Machine-learning estimates, not calculations

| compound | symmetry | system | method | remark | result |
|---|---|---|---|---|---|
| orthorhombic NiSi | Pnma, no. 62 | interstitial F diffusion | estimated DFT-r2SCAN | - | migration barrier 0.74 eV |
| rhombohedral YOF | R-3m, no. 166 | interstitial Au diffusion, singly positive | ML-estimated DFT-r2SCAN | - | migration barrier 1.2 eV |
| zircon-type ZrSiO<sub>4</sub> | I4<sub>1</sub>/amd, no. 141 | interstitial Re diffusion, doubly positive | ML-predicted DFT-r2SCAN | - | migration barrier 0.96 eV |
| zircon-type HfSiO<sub>4</sub> | - | substitutional Mn impurity at the Hf site adjacent to a substitutional B impurity at the Si site (Mn<sub>Hf</sub>–B<sub>Si</sub>) | ML-estimated DFT-HSE06 | - | binding energy of the complex (> 0 is attractive) for B<sub>Si</sub> (q = -1) + Mn<sub>Hf</sub> (q = -2) -> (B<sub>Si</sub>-Mn<sub>Hf</sub>) (q = -3) -0.67 eV |
| orthorhombic Si<sub>2</sub>N<sub>2</sub>O | Cmc2<sub>1</sub>, no. 36 | substitutional P impurity at the N site adjacent to a substitutional Cl impurity at the O site (P<sub>N</sub>–Cl<sub>O</sub>) | ML-estimated DFT-HSE06 | - | binding energy of the complex (> 0 is attractive) for Fermi level in the middle of the gap 0.18 eV |
| alpha-quartz SiO<sub>2</sub> | P3<sub>2</sub>21, no. 154 | H interstitial adjacent to a substitutional Ba impurity at the Si site (H<sub>i</sub>–Ba<sub>Si</sub>) | surrogate DFT-HSE06 | - | binding energy of the complex (> 0 is attractive) for Fermi level at the valence band maximum 0.61 eV |
| hexagonal La2O3 | P-3m1 | C on La's site next to N on O's site | surrogate DFT-HSE06 | shallow levels aren't counted | (4-/6-) transition level above the valence band 4.7 eV |
| wurtzite ZnO | - | substitutional P impurity at the O site adjacent to a substitutional N impurity at the O site (P<sub>O</sub>–N<sub>O</sub>) | ML-DFT-HSE06 | - | binding energy of the complex (> 0 is attractive) for N<sub>O</sub> (q = +1) + P<sub>O</sub> (q = +1) -> (N<sub>O</sub>-P<sub>O</sub>) (q = +2) 2.33 eV |
| zinc blende ZnTe | F-43m, no. 216 | vacancy-assisted diffusion of substitutional Sc on Zn sites, singly negative | surrogate DFT-r2SCAN | - | migration barrier 1.38 eV |
| wurtzite BeO | P6<sub>3</sub>mc, no. 186 | interstitial vanadium diffusion, net charge 0 | surrogate DFT-r2SCAN | - | migration barrier 1.54 eV |
| 3C-SiC | F-43m | Au on C's site next to Bi on Si's site | surrogate DFT-HSE06 | shallow levels aren't counted | (2+/+) double donor level above the valence band 0.3 eV |
| rutile GeO<sub>2</sub> | - | Na interstitial adjacent to a Cr interstitial (Na<sub>i</sub>–Cr<sub>i</sub>) | ML-DFT-HSE06 | shallow levels aren't counted | (4+/3+) transition level above the valence band 0.92 eV |